compound  symmetry  case  functional  remark  result
ordered Hf₀.₅Zr₀.₅Rh  Amm2  -  ML-r²SCAN  -  intraband plasma frequency 4.11 eV
NbLiRb₃O₃F₃  I4mm  -  ML-r²SCAN  -  r2SCAN electronic dielectric constant 2.75
ZnSr₂P₂  Ibam  V(Zn), growth conditions giving the lowest defect formation energy  ML-r²SCAN+rVV10 with HSE06 band edges  further charges may be stable  energy of defect formation with the Fermi level at the gap centre 0.81 eV
melt-quenched amorphous C₇₁B₂₅Zr₄ (density 2.743 g/cm³)  -  -  ML-r²SCAN+rVV10  a learned potential made the glass  formation energy 0.44 eV per atom
monolayer PbI₂ on a Nb₂CS₂ electrode  -  -  ML-r²SCAN+rVV10 with HSE06 band edges  this method failed a lab check  n-type SBH 1.57 eV
AlIr₅Sc₂B₂  P4/mbm  -  ML-r²SCAN  -  formation energy from the elements -0.97 eV per atom
cubic BaZrO₃(100)/tetragonal InGaAs₂(100) [zincblende (110)]  -  -  ML-r²SCAN+rVV10 with HSE06 band edges  -  VBO (film relative to the substrate) -2.50 eV
cubic BaSnO₃(100)/half-Heusler NbFeSb(110)  -  -  ML-r²SCAN+rVV10  this method failed a lab check  ideal work of separation (W_sep) 2.24 J/m²
HfMnTe₃  R3m  -  ML-r²SCAN+D4  -  compression modulus 29.1 GPa
Al₂SrSi(10-14) surface  R-3m  -  ML-r²SCAN+rVV10  -  WF 3.59 eV
Cu₂Mg₂Ca₃As₄  R-3  -  ML-r²SCANh  -  low-frequency dielectric constant 15.8
MgCI3N  C2/m  (40-1) surface  ML-r²SCAN  -  γ_surf 0.05 J/m²
ZrCaO₃(0001) surface  R-3  -  an ML model of the study of adsorption in HSE06 (starting from r²SCAN's structures)  -  adsorption energy E_ads of F at the HSE06 level 1.77 eV
AlCuS₂  C222  temperature: 300  ML-r²SCAN  -  average LTC at room temperature excluding isotope scattering, from r2SCAN Boltzmann transport calculations 6.4 W m⁻¹ K⁻¹
InZnAsTe  R3m  Se(As)  ML-r²SCAN+rVV10 with HSE06 band edges  further charges may be stable  (0/−1) defect level above the top of the valence band 1.33 eV
Sn₂Zn₂Ba₃(001) surface  Immm  -  ML-r²SCAN  -  Ead of H using r²SCAN -0.14 eV